Estimated by a model fitted to DFT

{"compound": "P63/mmc Pt2B(10-10) on Pm-3m TiRu(100)", "method": "ML-r2SCAN+rVV10", "work of separation [J/m²]": 5}
{"compound": "hexagonal MoP(101̄0) on trigonal CaCd₂Sb₂(011̄1)", "method": "ML-r2SCAN+rVV10", "remark": "this method failed a lab check: work of separation", "work of separation [J/m²]": 1}